Estimated by a model fitted to DFT

According to ML-estimated HSE06, Ge substituting for C adjacent to a C monovacancy (Ge_C–V_C) in 4H-SiC has a binding energy (energy released on pairing) for neutral pair from neutral constituents of 1.24 eV.

According to ML-estimated HSE06, I substituting for O adjacent to Si substituting for O (I_O–Si_O) in baddeleyite-type HfO2 (remark: shallow levels aren't counted) has a (5+/3+) defect level above the top of the valence band of 2.31 eV.

According to ML-predicted HSE06, In substituting for Al adjacent to an interstitial Cu atom (In_Al–Cu_i) in alpha-Al2O3 (No. 167) has a binding energy (energy released on pairing) for In_Al^× + Cu_i′ -> (In_Al-Cu_i)′ of 1.27 eV.